Predictions of a model fitted to DFT for real and hypothetical materials (not calculations).

crystal & symmetry & case & method & remark & ionization energy [eV] \\
\hline
Br$_6$O$_3$Os$_3$S$_2$Zr & #8 & (001) slab, from the bulk band edges & ML-r2SCAN meta-GGA & - & 5.80 \\
C7H9Br4Hg2NO & P-1 & (100) surface, from the bulk band edges & ML-r2SCAN+rVV10 & - & 6.89 \\
O$_5$Pt$_2$Se$_5$Tb$_4$ & #15 & (110) slab, from the bulk band edges & ML-r2SCAN+U & 4f levels left out & 5.40 \\
Ba2HgSe3 & Pnma & (101) surface, from the bulk band edges & ML-r2SCAN+rVV10 & - & 4.50 \\
KO$_6$TaU & #74 & (031) slab, from the bulk band edges & ML-r2SCAN meta-GGA & - & 6.49 \\
CaCuO$_7$V$_2$ & #14 & (001) slab, from the bulk band edges & ML-HSE06 hybrid DFT & - & 8.22 \\
CsMgCrF6 & Imma & (011) surface, from the bulk band edges & ML-r2SCAN+U & - & 6.16 \\
AgTi2Te3O12 & P-1 & (122) surface, from the bulk band edges & ML-r2SCAN+U & - & 6.68 \\
Al$_4$As$_2$Se$_3$ & #4 & (10$\bar{1}$) slab, from the bulk band edges & ML-HSE06 hybrid DFT & - & 6.26 \\
CaO$_4$Sc$_2$ & #63 & (010) slab, from the bulk band edges & ML-r2SCAN meta-GGA & - & 5.61 \\
C$_4$H$_8$N$_2$O$_3$ & #14 & (010) slab, from the bulk band edges & ML-HSE06 hybrid DFT & - & 6.83 \\
CdO$_6$V$_2$ & #2 & (100) slab, from the bulk band edges & ML-HSE06 hybrid DFT & - & 9.09 \\